Output of a DFT surrogate for materials that may not exist

Crystal	Space group	Functional	Result
Li3Mg2UO6	C2/m	ML-r2SCAN+U	distance to the next conduction band of its spin 0.02 eV
SnHNO3	Cc	ML-r2SCAN+rVV10 and r2SCAN	largest longitudinal e 0.90 C/m²